Neural-network predictions for known or invented materials (not first-principles results):

When Au6Be2Cs24O11 [P1, no. 1] is calculated with ML-r2SCAN+rVV10, the m_e* (DOS) is 1.52 m_e.

When B22H32N2NiO10 [P1, no. 1] is calculated with ML-r2SCAN+rVV10, the m_e* (DOS) is 10.2 m_e.

When NH [C2/m, no. 12] is calculated with ML-r2SCAN+rVV10, the m_e* (DOS) is 1.53 m_e.

When Ta3Hf3CsO14 [P21/c, no. 14] is calculated with ML-r²SCAN, the m_e* (DOS) is 3.1 m_e.

When NbRbO3 [Imm2, no. 44] is calculated with ML-r²SCAN, the m_e* (DOS) is 2.18 m_e.

We ran ML-r²SCAN on MgPH [C2, no. 5] and found that its m_e* (DOS) is 0.78 m_e.

We ran ML-r²SCAN on Na2UO9P2 [Pna21, no. 33] and found that its m_e* (DOS) is 30 m_e.

When NiI2 [R-3m, no. 166] is calculated with ML-r2SCAN+U+rVV10, the m_e* (DOS) is 7.4 m_e.

We ran ML-r2SCAN+U on MnSrCl6 [R-3, no. 148] and found that its m_e* (DOS) is 4.2 m_e.

When GaScAc2O6 [P21/c, no. 14] is calculated with ML-r²SCAN, the m_e* (DOS) is 1.59 m_e.

We ran ML-r2SCAN+rVV10 on RbDyCdTe3 [Cmcm] and found that its m_e* (DOS) is 1.02 m_e.

When ZnFeCu3SiSnO8 [C2, no. 5] is calculated with ML-r2SCAN+U, the m_e* (DOS) is 6.2 m_e.

We ran ML-r2SCAN+rVV10 on C15Na12FN3O [P21, no. 4] and found that its m_e* (DOS) is 2.9 m_e.

When C14H14INO2 [Cc, no. 9] is calculated with ML-r2SCAN+rVV10, the m_e* (DOS) is 7.8 m_e.

When Sc2HfK2Te3S3 [C2/m, no. 12] is calculated with ML-r2SCAN+rVV10, the m_e* (DOS) is 1.50 m_e.

When LiTi2P3Se12 [R3m, no. 160] is calculated with ML-r²SCAN, the m_e* (DOS) is 4.6 m_e.